Approximate values from a learned model for possibly hypothetical materials

[ML-HSE06] Si5Se6 (#216): predicted bandgap = 2.1 eV
[ML-r2SCAN] Zr3TiSn8C12 (P-3m1), (0001) surface: E_ads of CO (r2SCAN) = -0.4 eV